Machine-learning estimates, not calculations

surrogate r²SCAN+rVV10 gives cubic Pd3Sn(100)/orthorhombic CoB(210) a work of separation of 3.9 J/m2.

surrogate r²SCAN+rVV10 predicts that cubic Pd3Sn(110)/orthorhombic SrZnO2(100) (remark: this method failed a lab check: work of separation) has a work of separation of 1 J/m2.

surrogate r²SCAN+rVV10 predicts that CuPd(110) on CaMoO4(001) (scheelite structure) (remark: this method failed a lab check: a work of adhesion's change between two substrates) has a work of separation of 0.7 J/m2.

surrogate r²SCAN+rVV10 gives I4/mcm Co2B(211) on R-3m Y2C(10-14) a work of separation of 3.5 J/m2.

surrogate r²SCAN+rVV10 gives hexagonal Nd(0001)/cubic BaF2(111) (remark: this method failed a lab check: work of separation) a work of separation of 0.6 J/m2.

surrogate r²SCAN+rVV10 predicts that tetragonal CuAu(110)/orthorhombic SrZnO2(101) (remark: this method failed a lab check: work of separation) has a work of separation of 1.2 J/m2.

surrogate r²SCAN+rVV10 predicts that hexagonal AuSn(10-11)/orthorhombic ScGe(111) has a work of separation of 1.6 J/m2.

surrogate r²SCAN+rVV10 gives tetragonal Hf3Ge2(100)/cubic Th(100) a work of separation of 3 J/m2.